Properties predicted by machine learning for materials that may not exist (not first-principles results)

ML-r2SCAN run on TlAgSrF₆ (space group P4₂nm) finished: hole effective mass mp* = 6.4 m_e
ML-HSE06 with spin-orbit coupling where it matters, averaged at 300 K, over all directions run on CdInSbTe (space group R3m) finished: direction-averaged hole mass from HSE06 = 0.318 m_e
ML-r2SCAN+U run on Y₄TiO₆ (space group R-3c) finished: hole effective mass mp* = 3.5 m_e
ML-r2SCAN run on NaCdVO4 (space group Cmcm) finished: hole effective mass mp* = 1.97 m_e
ML-r2SCAN+rVV10 run on CsMgSbCl₆ (space group P-1) finished: hole effective mass mp* = 9.1 m_e
ML-r2SCAN+U run on GaSb(P₂O₇)₂ (space group Pna2₁) finished: hole effective mass mp* = 14.7 m_e
ML-r2SCAN+rVV10 run on C12H13ClN2O4 (space group R-3) finished: hole effective mass mp* = 11.2 m_e
ML-r2SCAN run on La₂SnB₄O₁₀ (space group P2₁/c) finished: hole effective mass mp* = 5.0 m_e